Estimates for ideal, clean interfaces

R-3 Ba2BiSbO6(11-20) on F-43m SiC(110)
functional: ML-predicted r2SCAN+rVV10
work of separation: 2.09 J/m²

TiRu(100) on LiGa(111)
functional: ML-predicted r2SCAN+rVV10
work of separation: 2.87 J/m²

LaSe(100) on Cu$_{2}$ZnSiS$_{4}$(010)
functional: ML-predicted r2SCAN+rVV10
remark: this method failed a lab check: work of separation
work of separation: 0.72 J/m²

P6/mmm LaGa2(10-11) on Pm-3m BaSnO3(110)
functional: ML-predicted r2SCAN+rVV10
remark: this method failed a lab check: work of separation
work of separation: 2.21 J/m²

Pd(110) on orthorhombic CsPbBr$_{3}$(010)
functional: ML-predicted r2SCAN+rVV10
remark: this method failed a lab check: work of separation
work of separation: 1.35 J/m²

HoRh(100) on CdCN$_{2}$(01$\bar{1}$2)
functional: ML-predicted r2SCAN+rVV10
remark: this method failed a lab check: work of separation
work of separation: 1.94 J/m²

Hf$_{3}$Al$_{3}$C$_{5}$(0001) on SnO$_{2}$(101)
functional: ML-predicted r2SCAN+rVV10
remark: this method failed a lab check: work of separation
work of separation: 4.39 J/m²

NaNO$_{3}$(10$\bar{1}$1) on hexagonal GaN(11$\bar{2}$0)
functional: ML-predicted r2SCAN+rVV10
work of separation: 0.57 J/m²

Co$_{2}$MnSi(111) on Na$_{2}$O(111)
functional: ML-predicted r2SCAN+rVV10
remark: this method failed a lab check: work of separation
work of separation: 1.78 J/m²

TaGe$_{2}$(0001) on ZrIr$_{3}$(111)
functional: ML-predicted r2SCAN+rVV10
work of separation: 4.58 J/m²

YRh$_{2}$(100) on TaSb$_{2}$(10$\bar{1}$)
functional: ML-predicted r2SCAN+rVV10
work of separation: 2.27 J/m²

P42/n Hf3Ge(100) on I4/mmm Ba4Sb2O(001)
functional: ML-predicted r2SCAN+rVV10
remark: this method failed a lab check: work of separation
work of separation: 1.49 J/m²